Neural-network predictions for real and hypothetical materials (not simulated directly)

We ran ML-r²SCAN with HSE06 band edges on OsB2 in contact with In2AsP(001) (remark: this method failed a lab check) and found that its electron barrier height is -0.11 eV.

When ZrRu in contact with AlGaN2(0001) is calculated with ML-r²SCAN with HSE06 band edges (remark: this method failed a lab check), the electron barrier height is 1.23 eV.

We ran ML-r²SCAN with HSE06 band edges on BaGe in contact with Si(111) (remark: this method failed a lab check) and found that its electron barrier height is 0.61 eV.

We ran ML-r²SCAN with HSE06 band edges on Ti3Pd5 in contact with Si(100) (remark: this method failed a lab check) and found that its electron barrier height is 0.51 eV.